These calculated values have been blurred a little, so none is exact.

Modelling substitutional Ge on the Al or Ga site at the Al$_{0.5}$Ga$_{0.5}$As/GaAs(001) heterointerface (at a coverage of 1.56 × 10¹⁴ atoms cm⁻²) with approximate r2SCAN, one finds that the energy difference ΔE (Ga site in the 2nd GaAs atomic plane minus main interfacial site) is 0.01 eV.
The approximate r2SCAN result for the barrier to migration in the [0 1 0] direction of interstitial cobalt diffusion in ordered crystalline IGZO (charge state +2, unpaired electrons: 3) is 0.2 eV.
This section concerns a solid solution of germanium in tantalum at a temperature of 650 K, whose lowest site segregation energy ΔE$_{seg}$ in approximate r2SCAN is -1.98 eV.
As for a calcium–aluminum defect pair (Ca$_{\mathrm{Y}}$–Al$_{\mathrm{Y}}$) in cubic yttrium oxide, the lowest total energy found for defects 5.35 Å apart minus that of the nearest pair in the -1 charge state with approximate r2SCAN comes out at about 0.20 eV.
The approximate HSE06 functional places the binding energy of the complex (neutral defects, isolated defects minus complex) for a nitrogen–fluorine defect pair (N$_{\mathrm{O}}$–F$_{\mathrm{O}}$) in monoclinic hafnium oxide (P2$_1$/c) at 4.8 eV.
Using approximate HSE06 + spin-orbit coupling, we find that the conduction band discontinuity ΔE$_c$ (positive if higher in Al$_{0.5}$Ga$_{0.5}$N) for Al0.125Ga0.875N/Al0.5Ga0.5N on GaN(0001) is about 0.4 eV.
The predicted E$_c$ − E$_F$ at the interface for MnSi on ZnO(10-10) (remark: this method failed its lab check), using approximate r²SCAN with HSE06 band edges, is about 0.24 eV.
The approximate HSE06 value of the metastable transition level ε(2+/+) measured down from the CBM for Zr on Al's site next to interstitial H in wurtzite AlN (P63mc) is 2.3 eV.
